Machine-learning estimates, not calculations

| crystal | symmetry | system | theory | migration barrier [eV] |
|---|---|---|---|---|
| nickel monosilicide | Pnma, orthorhombic | diffusion of the C<sub>Ni</sub>-Va<sub>Ni</sub> complex, orthorhombic | ML-estimated r²SCAN | 2.04 |